Machine-learning estimates, not calculations

Calculations on P63/mmc Be(0001) on I4/mcm CuAl2(101) with surrogate r²SCAN+rVV10 yield an ideal work of separation (W_sep) of 2.5 J/m².

Calculations on a film of InF3(01-12) [R-3c] on Lu2WO6(100) [P2/c] with surrogate r²SCAN+rVV10 yield an ideal work of separation (W_sep) of 1.7 J/m².

With surrogate r²SCAN+rVV10, we obtain for a film of TiC(100) [Fm-3m] on NbTe4(100) [P4/mcc] an ideal work of separation (W_sep) of 0.5 J/m².

Calculations on a film of Fe3Al(100) [Fm-3m] on YPt3(100) [Pm-3m] with surrogate r²SCAN+rVV10 yield an ideal work of separation (W_sep) of 5.4 J/m².

Calculations on P6/mmm YGa2(10-11) on Pmmn Cu3Ge(001) with surrogate r²SCAN+rVV10 yield an ideal work of separation (W_sep) of 2.2 J/m².

With surrogate r²SCAN+rVV10, we obtain for a film of MoO2(100) [P4_2/mnm] on ThN(100) [Fm-3m] an ideal work of separation (W_sep) of 2.6 J/m².

Calculations on P21/c Co2Al9(001) on Cmcm BaZnOS(010) with surrogate r²SCAN+rVV10 (remark: this method failed a lab check: work of separation) yield an ideal work of separation (W_sep) of 0.8 J/m².

Calculations on K(110) on CeO2(111) (fluorite structure) with surrogate r²SCAN+rVV10 (remark: this method failed a lab check: a work of adhesion's change between two substrates) yield a separation work of 1 J/m².

With surrogate r²SCAN+rVV10, we obtain for a film of WSi2(001) [I4/mmm] on ScNi2(100) [Fd-3m] an ideal work of separation (W_sep) of 4 J/m².

Calculations on a film of Cu3Al(100) [Pmmn] on ScVO4(101) [I4_1/amd] with surrogate r²SCAN+rVV10 (remark: this method failed a lab check: work of separation) yield an ideal work of separation (W_sep) of 0.8 J/m².

Calculations on a film of AuSn(0001) [P6_3/mmc] on ScPt3(111) [Pm-3m] with surrogate r²SCAN+rVV10 yield an ideal work of separation (W_sep) of 2.6 J/m².

With surrogate r²SCAN+rVV10, we obtain for Fm-3m Al(100) on Fm-3m TaC(100) an ideal work of separation (W_sep) of 1.7 J/m².

Calculations on a film of LaSn3(111) [Pm-3m] on Co2MnAl(111) [Fm-3m] with surrogate r²SCAN+rVV10 yield an ideal work of separation (W_sep) of 2.9 J/m².

Calculations on a film of CrB4(100) [Pnnm] on CuAl(001) [C2/m] with surrogate r²SCAN+rVV10 yield an ideal work of separation (W_sep) of 3.9 J/m².

Calculations on a film of TmAu(111) [Pm-3m] on La2O3(0001) [P-3m1] with surrogate r²SCAN+rVV10 (remark: this method failed a lab check: work of separation) yield an ideal work of separation (W_sep) of 1.4 J/m².

With surrogate r²SCAN+rVV10, we obtain for a film of Mo2C(101) [Pbcn] on W(111) [Pm-3n] an ideal work of separation (W_sep) of 6 J/m².